Calculated results with some random noise added

When Sc on the Hf sublattice next to Ti occupying one Hf site in polar orthorhombic HfO2 is calculated with approximate HSE06 (remark: some electrons of Sc_Hf–Ti_Hf(-6) may be the host's own; Sc_Hf–Ti_Hf(-6) may not be converged), the location of ε(-3/-6) above the valence band edge is 5.56 eV.
When P occupying one Si site next to S on the C sublattice in 4H-SiC is calculated with approximate HSE06, the transition level above valence band (+2/+1) is 0.92 eV.
We ran approximate HSE06 on the Hf_Al-H_i pair in wurtzite AlN [P63mc] and found that its ε(0/-1) above the valence band maximum is 5.78 eV.